- Ni (111)/NiSi (011) (MnP type) interface: ML-r2SCAN+rVV10 (remark: this method failed a lab check) work of separation 3.81 J/m²
- hexagonal ZnO (11-20) grown on cubic LiF (100): ML-r2SCAN+rVV10 (remark: this method failed a lab check) work of separation 0.71 J/m²
- monolayer ZrNCl on ZrSiSe: ML-r2SCAN+rVV10 with HSE06 band edges (remark: this method failed a lab check) electron barrier 0.37 eV
- a-Ga8As46Se46: an ML model of a learned potential density 4.43 g/cm³
- Sr2SnP in Cmcm: ML-r2SCAN+rVV10 bulk modulus 38.1 GPa
- hexagonal TiSrN2 in P6_3/mmc: ML-PBEsol bulk modulus 165 GPa
- HgZn2Te3 in I4/mmm: ML-r2SCAN+rVV10 predicted band gap 0.10 eV
- GaAlSe3 in R3: ML-HSE06 predicted band gap 2.20 eV
- NiFeCo2 in R-3m, (10-11) surface: ML-r2SCAN work function 4.41 eV
- orthorhombic Al5Sb3Se3 in Pmm2, Se antisite on the Al site (Se_Al), in the growth that favours it most: ML-r2SCAN with HSE06 band edges (remark: further charges may be stable) formation energy with Fermi level in mid gap 3.20 eV
- Be2GaGe2N5 in C2221: ML-r2SCAN shear modulus 142 GPa
- a-Si0.44Al0.31Ta0.25O1.558N0.275: ML-r2SCAN (remark: a learned potential made the glass) formation energy -2.64 eV/atom